Estimates, from a fitted model

For each compound: ML-estimated atomic volume [Å³]; ML-estimated Debye temperature Θ_D [kelvins]; ML-estimated compression modulus [GPa]; ML-estimated enthalpy of formation [eV/atom]; ML-estimated shear modulus G [GPa]
Cu2NbN2F3 | 13.33, 284, 54, -1.36, 26
terbium holmium vanadium oxide TbHoV2O8 | 13.44, 414, 131, -3.17, 51
SbSe2NBr6 | 31.6, 118, 10.9, -0.26, 5.7
BaMgH4O4 | 10.45, 377, 38.1, -1.95, 25
chromium zinc oxide CrZnO4 | 12.48, 435, 77, -1.72, 38
KBVHTe2O9 | 13.93, 307, 33.3, -1.79, 21
LiBa4(CN2)3 (Im-3m) | 18.31, 263, 54, -0.85, 22
barium cobalt silicide Ba3Co2Si2 (Immm) | 29.0, 168, 27.5, -0.38, 13
Ta3Br2O | 20.4, 181, 52, -1.15, 30
Ca16H10Cu3Sb7S3 (P1) | 20.8, 311, 43.5, -0.97, 30
Zn0.01In0.99Sb0.99Te0.01 | 34.1, 203, 46.5, -0.14, 21
NaLiNiSbO4F | 10.98, 474, 99, -1.97, 54
europium copper sulfide Eu2CuS4 | 21.1, 255, 76, -1.65, 28
intermetallic Ce0.6Eu0.4Ag5 | 20.6, 184, 72, -0.16, 23
ReBr3 (trirhenium nonabromide) | 29.8, 116, 11.4, -0.52, 7.0
CsGeI2Cl | 39.2, 134, 14.2, -1.13, 7.4